Surrogate-model predictions for real and hypothetical materials (not first-principles results):

Ag₃VS₄ [C2/c] by ML-DFT-r2SCAN (remark: without LO-TO splitting) -> top optical phonon 444 cm-1
GdGa3Fe4O12 [Im-3] by ML-r²SCAN+U (remark: without LO-TO splitting) -> top optical phonon 681 cm-1
CaZn(WO₃)₂ [C2/c] by ML-r²SCAN+rVV10 (remark: without LO-TO splitting) -> top optical phonon 793 cm-1
ordered Mg₀.₅Zn₀.₅BeTe₂ [C222₁] by ML-r²SCAN+rVV10 (remark: without LO-TO splitting) -> top optical phonon 467 cm-1
MgGa₂SnAs₄ [I4̄2m] by ML-r²SCAN+rVV10 (remark: without LO-TO splitting) -> top optical phonon 310 cm-1
La₂ZnMnO₆ [C2/m] by ML-PBEsol+U (remark: without LO-TO splitting) -> top optical phonon 672 cm-1
CuPdSi₂O₆ [P2₁] by ML-PBEsol+U (remark: without LO-TO splitting) -> top optical phonon 1100 cm-1
MgAl [P4/mmm] by ML-DFT-r2SCAN (remark: without LO-TO splitting) -> top optical phonon 284 cm-1
SrAuIn [Pnma] by ML-DFT-r2SCAN (remark: without LO-TO splitting) -> top optical phonon 141 cm-1
Ta₃Mo₃C [Fd3̄m] by ML-DFT-r2SCAN (remark: without LO-TO splitting) -> top optical phonon 643 cm-1
Sc₂InCuSe₂S₂ [P2₁/c] by ML-r²SCAN+U (remark: without LO-TO splitting) -> top optical phonon 320 cm-1
holmium orthophosphate (HoPO₄) [I4₁/acd] by ML-DFT-r2SCAN (remark: without LO-TO splitting) -> top optical phonon 1100 cm-1
AsSbSe₃ [R3m] by ML-r²SCAN+rVV10 (remark: without LO-TO splitting) -> top optical phonon 235 cm-1
Li₃LaAs₂ [P6₃mc] by ML-DFT-r2SCAN (remark: without LO-TO splitting) -> top optical phonon 397 cm-1
ZrSi₃ [Pm3̄m] by ML-DFT-r2SCAN (remark: without LO-TO splitting) -> top optical phonon 318 cm-1
CsKSnSe₂S [C2/m] by ML-r²SCAN+rVV10 (remark: without LO-TO splitting) -> top optical phonon 350 cm-1